# Neural-network predictions (not first-principles results)

According to ML-HSE06, triclinic Ag6 Cd3 S2 Se4 Sn3 Te6 (#2) has an estimated band gap of 0.84 eV.
At the ML-r²SCAN level, the rhombohedral Cd1 N2 Zr1 (0001) surface (#166) shows an E_vac − E_VBM of 4.27 eV.
According to ML-r2SCAN with HSE06's shift, melt-quenched amorphous Sr45Sb22S21Ag12 (remark: a learned potential made the glass; this method failed a lab check) has an estimated optical band gap (Tauc) of 1.58 eV.
According to ML-r2SCAN with HSE06 band edges, a S-on-N substitution (S_N) in orthorhombic B1 La2 N3 (#63) (in the growth that favours it most) (remark: further charges may be stable) has a defect formation energy E^f for a mid-gap Fermi level of 1.38 eV.
According to ML-DD-RSH-CAM, an Al vacancy (V_Al) in tetragonal Al4 Sb2 Sn1 Te1 (#121) (remark: further charges may be stable) has a trap level Et − Ev (0/-1) of 0.49 eV.
At the ML-r²SCAN level, orthorhombic Ni1 Ru6 Ta5 (#71) shows a ΔEf of -0.38 eV/atom.
At the ML-r2SCAN+rVV10 level, bilayer NbSe4I (remark: this method failed a lab check) shows a separation energy per unit area of 0.269 J m-2.
According to ML-r²SCAN, cubic Ir1 Nb6 Sn1 (#200) has a bare plasma frequency ωpl of 3.09 eV.
According to ML-r2SCAN+rVV10, melt-quenched amorphous Ga18Te57S25 (remark: a learned potential made the glass) has a Young's modulus E of 23.5 GPa.
According to ML-r²SCAN, a neutral Si vacancy in Ga3Si (P-4m2) (Si-rich) has an E_form of 1.22 eV.
At the ML-r²SCAN level, Cs6MnCrH11 (Cmc21) shows an estimated band gap of 1.07 eV.
According to ML-r2SCAN+rVV10, hexagonal Be1 Cd1 Te2 (#189) has an electron band mass of 0.40 m₀.